- Cr(O₂)F₂ in P1̄, (011) facet, from the bulk band edges: ML-HSE06 ionization potential (IP) 10.09 eV
- RbF·Li₂O in Pnma: ML-r2SCAN predicted band gap E_g 4.13 eV
- Al₁₆BiAs₁₅ in I4̄3m: ML-r2SCAN+rVV10, quasi-harmonic to first order direction-averaged linear expansion coefficient α_L(300 K) computed with the r2SCAN functional 4.3 10⁻⁶/K
- YInAl2O6 in Pmc21, at 300 K: ML-r2SCAN monoisotopic lattice thermal conductivity 6.4 W/(m K)
- interface of Ba₀.₅Pb₀.₅Hf₀.₂₅Ge₀.₇₅O₃ with SrHf₀.₅Sn₀.₅O₃, strained to BaSnO₃ (001): an ML model of a dielectric-dependent hybrid + SOC (remark: this method failed a lab check) ΔE_v (Ba₀.₅Pb₀.₅Hf₀.₂₅Ge₀.₇₅O₃ relative to SrHf₀.₅Sn₀.₅O₃) 0.98 eV
- Ba₈PdAg₂ in C2/m: ML-r2SCAN predicted band gap E_g 0.00 eV
- ZnB2S4 in Pnma: ML-HSE06 optical dielectric constant 5.55
- Fm-3m K2SnCl6(110) on Pm-3m BaSnO3(100): ML-r2SCAN+rVV10 with HSE06 band edges ΔE_v (K₂SnCl₆ relative to BaSnO₃) -1.61 eV
- Al9Ga3Ni6Sb4Pt2 in P6/mmm: ML-r2SCAN ρ(300 K) 16.6 micro-ohm cm
- Ti₂Se₃ in C2/m, (001) facet: ML-r2SCAN vacuum work function 3.85 eV
- Ge₃₄Sb₁₈In₂₃Se₂₅ glass: ML-r2SCAN+rVV10 (remark: a learned potential made the glass) formation energy per atom (E_form) -0.11 eV atom⁻¹
- Cu₃NbSe₂S₂ in Cmm2, hydrogen interstitial defect: ML-r2SCAN with HSE06 band edges (remark: further charges may be stable) trap level E_t − E_v (+/0) 1.19 eV
- 2L-VFeS₄: ML-r2SCAN+rVV10 (remark: this method failed a lab check) work of adhesion 0.365 J/m^2
- Fm3̄m TbTe(100) grown on P4/mmm BaNb₄O₆(001): ML-r2SCAN+rVV10 (remark: this method failed a lab check) interfacial work of separation 1.09 J/m^2
- monolayer ZrNCl on CoSi2(111): ML-r2SCAN+rVV10 with HSE06 band edges (remark: this method failed a lab check) electron barrier height 0.43 eV
- FeV3O8 in Iba2, (100) surface, from the bulk band edges: ML-HSE06 ionization potential (IP) 7.23 eV